ML estimates for materials that may not exist (not simulated directly)

rock salt-structured LiF(001) with a Co(0001) overlayer by ML-r²SCAN+rVV10 with HSE06 band edges => barrier height Φ_Bn 6.43 eV
Al3Sc(111) on Al2O3(100) (β-gallia structure) by ML-r²SCAN+rVV10 with HSE06 band edges => barrier height Φ_Bn 2.57 eV